Estimates only: a machine-learned model predicted what each named method would give, and no value below is a calculation or measurement. Some random noise has been added.

ML-r2SCAN | the Ag(001)-on-Sr-ended orthorhombic perovskite-type SrHfO3(010) interface carrying 7.5 atoms of C per square nanometre (remark: not checked against measurements) | relaxed film-substrate work of separation | 0.6 J/m2
We consider the Mg(0001)/W-ended W2B(001) (CuAl2 structure) stack with a sheet density of 8.1e14 H atoms per cm² between the layers (remark: this method has passed no lab check, and failed one on pairs that react), for which the ML-r2SCAN+rVV10 relaxed interfacial work of separation is 2.14 J/m².
ML-r2SCAN+rVV10 puts the relaxed film-substrate work of separation for Cu(111) on MoSi-ended A15-type Mo3Si(001) with P at 7.4 atoms per nm² between them (remark: this method has passed no lab check, and failed one on pairs that react) at 2.3 J/m2.
This section concerns the Ru(0001)/rock salt-type MgO(001) interface after the addition of 1.0e15 Zr atoms per square centimetre (remark: not checked against measurements), whose relaxed work of separation (cost per unit area of detaching the film, with the impurity on the more favourable face) in ML-r2SCAN is about 1.2 J/m2.
Note that the ML-r2SCAN work of separation (relaxed separated slabs minus the joined interface, per unit area, with the impurity on its preferred side) for Au(001) bonded to TaN-ended ε-Fe2N-type Ta2N(10-11) with S at a dose of 1.1e15 cm^-2 in between (remark: not checked against measurements) is about 0.67 J/m².
